Estimated by a model fitted to DFT

At the surrogate r2SCAN+rVV10 level, the Ni (111)/YNi₂ (111) interface shows a work of separation of 3.68 J/m².